{"compound": "rhombohedral Na4LiTlSb8", "space_group": "R-3m", "method": "ML-r2SCAN+rVV10", "width of hyperbolic range [eV]": 0.001}
{"compound": "SiZrZn6", "space_group": "Pmm2", "method": "ML-r²SCAN", "width of hyperbolic range [eV]": 0.000}
{"compound": "tetragonal LaMgGaSn2", "space_group": "I-4m2", "method": "ML-r²SCAN", "width of hyperbolic range [eV]": 0.000}
{"compound": "tetragonal La2Ag3Zn4Ga", "space_group": "P-4m2", "method": "ML-r²SCAN", "width of hyperbolic range [eV]": 0.000}